Q: What does ML-r2SCAN+rVV10 give for the (010) surface plane of AgMg<sub>2</sub>InO<sub>4</sub> [Cm, No. 8]?
A: The IP is 5.08 eV.

Task: estimate the ML-r2SCAN+rVV10 result for MgCl<sub>2</sub> [Pcca, No. 54] (remark: without LO-TO splitting).
Answer: highest phonon wavenumber at q = 0 (without LO–TO splitting) 351 cm⁻¹

Task: estimate the ML-r2SCAN+rVV10 result for CsLiUS3 [Cmcm].
Answer: m<sub>e</sub>* 5.8 m_e

Q: What does ML-DFT-r2SCAN give for the point defect Va<sub>S</sub>[0] in Y<sub>5</sub>As<sub>4</sub>S [Immm, No. 71] (S-rich)?
A: The defect formation enthalpy ΔH<sub>f</sub> is 5.11 eV.

Task: estimate the ML model of the study of adsorption in HSE06+D4 (starting from r2SCAN+rVV10's structures) result for PbZn2GeN4(0 1 0) surface [Pmn2_1, orthorhombic].
Answer: oxygen adsorption energy E<sub>ads</sub> at the HSE06-D4 level 2.68 eV

Task: estimate the ML-r2SCAN+U and HSE06 result for In<sub>2</sub>NiCrO<sub>6</sub> [C2/c, No. 15].
Answer: static dielectric constant κ 16.9

Q: What does ML-DFT (LDA) give for ThAlSn [Pnma, No. 62]?
A: The shear modulus of elasticity is 42.2 GPa.

Q: What does ML-DFT-r2SCAN give for amorphous Zr84Al6Ta4W6 (remark: a learned potential made the glass)?
A: The energy of formation ΔE<sub>f</sub> is 0.10 eV per atom.

Q: What does ML-DFT-r2SCAN give for Na<sub>2</sub>BaP<sub>2</sub>O<sub>7</sub> [P-1, No. 2]?
A: The m<sub>h</sub>* is 9.7 m_e.

Q: What does ML-DFT-r2SCAN give for Mg<sub>2</sub>PtZn [Fm-3m, No. 225]?
A: The ΔE<sub>f</sub> is -0.54 eV per atom.

Task: estimate the ML-r2SCAN+rVV10 result for non-crystalline In-Al-Ge-B-O (cation ratio In:Al:Ge:B = 38:33:16:13) (remark: a learned potential made the glass).
Answer: tensile modulus 104 GPa

Task: estimate the ML-r2SCAN+U result for La<sub>4</sub>CoCr<sub>3</sub>O<sub>12</sub> [P-1, No. 2] (remark: without LO-TO splitting).
Answer: highest phonon wavenumber at q = 0 (without LO–TO splitting) 705 cm⁻¹

Task: estimate the ML-DFT-r2SCAN result for amorphous Co56Ge13Zr14B17 (remark: a learned potential made the glass; the modulus is about 15% above a fully relaxed glass's).
Answer: tensile modulus 155 GPa

Task: estimate the ML-DD-RSH-CAM result for the point defect Mo<sub>As</sub> in Sr<sub>2</sub>Zn<sub>2</sub>As<sub>3</sub> [C2/m, No. 12] (remark: further charges may be stable).
Answer: charge-state transition level (+/0) referenced to the VBM 0.24 eV

Q: What does ML-r2SCAN+rVV10 give for a TiN (001) coating on Sc-terminated aluminium diboride-type ScB<sub>2</sub> (11−21) (remark: this method failed a lab check)?
A: The interface separation energy is 1.59 J/m^2.

Task: estimate the ML-r2SCAN+rVV10 result for BaCa<sub>2</sub>P<sub>2</sub> [I4/mmm, No. 139].
Answer: m<sub>e</sub>* 0.54 m_e